Estimates, from a fitted model

# ML-estimated band gap [eV]; ML-estimated bulk modulus B [gigapascals]
Ta₀.₇Pt₀.₃S₂: 0.72, 54
Ba₂As₁.₇₆Sb₀.₂₄S₅: 2.07, 28.4
Sb₂Se₂O: 1.30, 34.6
Rb₂PtI₁.₈Br₄.₂O₁₈: 2.67, 23.3
K₂FeGe₂.₉₆Sn₀.₀₄Se₈: 1.83, 21.3
AsCuPbO₃: 2.16, 39.1
BeCu2GeS4: 2.47, 95
NiW₀.₄Mo₀.₆O₄: 2.03, 154
CeGeO₄: 2.91, 171
Li2HgSn3Se8: 1.48, 30.5
Sb₂Se₂.₈₁S₀.₁₉ [#62]: 1.16, 29.5
NaFeC₃O₃: 2.96, 33.4
RbVAs₂O₇: 2.26, 44.5
CsBi(SO₄)₂: 4.07, 30.3
CaNbAlFe₄O₁₀: 1.65, 181
Tl₃As₀.₂₅Sb₀.₇₅S₃: 1.79, 20.7